Output of a DFT surrogate for real and hypothetical materials (not first-principles results).

Within ML-r²SCAN, tetragonal Fe3AuRh2 (P4/mmm) is found to have a modulus of rigidity (G) of 69 GPa.

Zn(0001) on top of BiOCl(001) was studied in ML-r2SCAN+rVV10 with HSE06 band edges, where its electron Schottky barrier equals -0.02 eV.

In vacancy in Ac3InO6 (Cmc21) was studied in ML-r2SCAN with HSE06 band edges (remark: further charges may be stable), where its acceptor ionization energy (-1/0) equals 1.45 eV.

Within ML-HSE06 on a learned potential's paths, Ca_i migration in monoclinic Ca2Si2AsP3 (C2) (ion charge: 2, path: the easiest) is found to have an E_mig of 0.42 eV.

monoclinic Ta5Fe2Ru8Sn2Si3 (C2/m) was studied in ML-r2SCAN+rVV10, quasi-harmonic to first order, where its αV/3 at 300 K (r2SCAN) equals 6.1 10⁻⁶/K.

Within ML-r²SCAN, the orthorhombic Y2Pt4Ag3(150) surface (Cmce) is found to have an electron work function of 4.11 eV.

Within ML-r²SCAN, a dilute Ga solute in Mn (Im-3m) is found to have an E_sol relative to the pure solute element of -0.60 eV.

Within ML-r2SCAN+rVV10, trigonal MgCl2·6H2O (P321) (remark: without LO-TO splitting) is found to have a highest phonon wavenumber at q = 0 (without LO–TO splitting) of 3720 cm⁻¹.

monoclinic Tl5In5Tc2Au4 (P2/m) was studied in ML-r²SCAN, where its ρ(300 K) equals 73 μΩ·cm.

Within ML-r2SCAN+rVV10, a neutral Mg vacancy in rhombohedral ordered Mg0.5Zn0.5S (R-3m) (Mg-rich chemical potentials) is found to have a defect formation energy of 5.45 eV.

monoclinic Ba3Ni (P2_1/c) was studied in ML-r2SCAN+rVV10, where its bulk elastic modulus equals 11.0 GPa.

Within ML-HSE06, a-Ti23Ge37Te40 (at.%) (remark: a learned potential made the glass) is found to have an estimated band gap excluding tail states of 1.63 eV.